To the reader: each result here is what a machine-learned model estimates the named functional would give, not a calculation or measurement. Some random noise has been added.

Q: What is the ML-HSE E_b (energy cost of separating the pair) for neutral pair from neutral constituents for H on Ge's site next to N on Ge's site in diamond-cubic Ge (Fd-3m)? A: 1.8 eV.
The interfacial dopant segregation energy that ML-r²SCAN assigns to an interface between NbPtSi and Ge (001) containing aluminum occupying one Ge site (remark: an idealized interface) is about -0.9 eV.
The pairing energy (isolated neutral defects minus neutral pair, positive if bound) that ML-HSE assigns to a defect pair in 1L-WS2 with substitutional fluorine on the S site next to one iron atom adsorbed on the sheet is 2.12 eV.
The ML-HSE prediction for the total cluster binding energy of a vacancy decorated with one Mg and two Zn on adjacent substitutional sites in diamond cubic Si (remark: all defects neutral) is 5.6 eV.
For tin substituting for cadmium complexed with a hydrogen interstitial defect in zinc-blende CdTe, we find the ML-HSE binding energy (positive if they attract) (between neutral defects) to be 0.98 eV.
Turning to the Cu (111)/TiN (001) stack with 1.3e15 atoms/cm² of boron between the layers (remark: not checked against measurements), the ML-r²SCAN separation energy per unit area (after relaxation, impurity kept on the side that minimizes the energy) amounts to 2.0 J/m^2.
